These calculated values have been blurred a little, so none is exact

{"compound": "tetragonal GeO2", "system": "N_O-H_i pair", "method": "approximate HSE06", "fixed-charge binding energy (q = +1) [eV]": 0.01}
{"compound": "α-Al2O3", "system": "germanium at an aluminum site paired with silicon on the aluminum site", "method": "approximate HSE06", "binding energy in the neutral charge state [eV]": 2.49}
{"compound": "α-quartz SiO2", "system": "1NN complex of interstitial F with the P_Si substitutional defect", "method": "approximate HSE06", "remark": "F_i can rearrange into a lower defect", "energy released by the reaction P_Si(+1) + F_i(0) → P_Si–F_i(+1) [eV]": 0.05}
{"compound": "wurtzite GaN", "space_group": "P63mc", "system": "Ca on Ga's site next to Zn on Ga's site", "method": "approximate HSE06", "fixed-charge binding energy (q = -2) [eV]": -0.2}
{"compound": "diamond cubic Si", "space_group": "Fd-3m", "system": "gallium atom occupying a silicon site next to tellurium substituting for silicon", "method": "approximate HSE06", "binding energy for Ga_Si(-1) + Te_Si(+2) → Ga_Si–Te_Si(+1) [eV]": 1.07}
{"compound": "2H-AlN", "system": "first-neighbour pair formed by substitutional Ti on the Al site and one S atom in place of a host N atom", "method": "approximate HSE06", "binding energy (positive if they attract) (S_N(+1) + Ti_Al(+1) → S_N–Ti_Al(+2)) [eV]": -0.44}
{"compound": "bulk 2H-WSe2", "system": "complex of Nb at a W site and interstitial H", "method": "approximate HSE06", "Fermi-level-dependent binding energy at mid-gap [eV]": 0.5}
{"compound": "anatase TiO2", "system": "Mg on Ti's site next to Mg on Ti's site", "method": "approximate HSE06", "binding energy (positive if they attract) (Fermi level at mid-gap) [eV]": -0.48}
{"compound": "ZB GaAs", "system": "Mg_Ga-N_As pair", "method": "approximate HSE06", "binding energy in the neutral charge state [eV]": 1.49}
{"compound": "wurtzite ZnO", "space_group": "P63mc", "system": "Cl_O-In_Zn pair", "method": "approximate HSE06", "binding energy (positive if they attract) (Fermi level at mid-gap) [eV]": -0.76}
{"compound": "zircon-type HfSiO4", "system": "Si in place of one Hf atom next to a H_i interstitial", "method": "approximate HSE06", "binding energy of the neutral pair [eV]": 2.68}
{"compound": "monoclinic HfO2", "space_group": "P21/c", "system": "substitutional C on the O site immediately neighbouring a single Sn atom replacing Hf", "method": "approximate HSE06", "complex binding energy with E_F at mid-gap [eV]": 1.08}
{"compound": "monoclinic ZrO2", "system": "single Ga atom replacing Zr with one Ca atom in place of a host Zr atom as its nearest neighbour", "method": "approximate HSE06", "remark": "the host may rearrange around Ca_Zr–Ga_Zr(0); the host may rearrange around Ca_Zr(0)", "binding energy with pair and constituents neutral [eV]": 1.18}
{"compound": "germanium", "system": "nearest-neighbor pair of a F_i interstitial and a B_Ge substitution", "method": "approximate HSE06", "pair binding energy for a Fermi level at the valence band's top [eV]": 0.79}
{"compound": "HfZrO4", "space_group": "Pc", "system": "La on Hf's site next to Mg on Hf's site, an ordered alloy", "method": "approximate HSE06", "remark": "the host may rearrange around La_Hf–Mg_Hf(+2); the host may rearrange around La_Hf(+1); the host may rearrange around Mg_Hf(+1); a lower state of Mg_Hf(+1) may be missing", "fixed-charge binding energy for La_Hf(+1) + Mg_Hf(+1) → La_Hf–Mg_Hf(+2) [eV]": 0.51}
{"compound": "β-Ga2O3", "system": "complex of Ti at a Ga site and an extra, interstitial H atom", "method": "approximate HSE06", "binding energy (positive if they attract) (Ti_Ga(0) + H_i(+1) → Ti_Ga–H_i(+1)) [eV]": 0.31}